Surrogate-model predictions for possibly hypothetical materials

1L MoSe2 contacted by CuZn(110) / ML-r²SCAN+rVV10 / unrelaxed work of adhesion: 0.7 J/m²
1L Bi2Se3 contacted by HfSiS / ML-r²SCAN+rVV10 / unrelaxed work of adhesion: 0.3 J/m²
monolayer PdS2 on Ni(111) / ML-r²SCAN+rVV10 / unrelaxed work of adhesion: 2.0 J/m²
1L MoSSe (S side down) contacted by TiTe2 / ML-r²SCAN+rVV10 / unrelaxed work of adhesion: 0.3 J/m²
1L MoSSe (Se side down) contacted by RuAl(110) / ML-r²SCAN+rVV10 / unrelaxed work of adhesion: 1.3 J/m²
1L SnS2 contacted by Al(100) / ML-r²SCAN+rVV10 / unrelaxed work of adhesion: 7.5 J/m²
1L HfS2 contacted by Mo(110) / ML-r²SCAN+rVV10 / unrelaxed work of adhesion: 2.1 J/m²
1L MoSi2N4 contacted by NbS2 / ML-r²SCAN+rVV10 / unrelaxed work of adhesion: 0.3 J/m²
1L PtS2 contacted by Ag(111) / ML-r²SCAN+rVV10 / unrelaxed work of adhesion: 0.9 J/m²
1L PtS2 contacted by TiS2 / ML-r²SCAN+rVV10 / unrelaxed work of adhesion: 0.3 J/m²
monolayer α-In2Se3 (tetrahedral In down) on NbN(100) / ML-r²SCAN+rVV10 / unrelaxed work of adhesion: 1.5 J/m²
monolayer GaS on V(110) / ML-r²SCAN+rVV10 / unrelaxed work of adhesion: 4.5 J/m²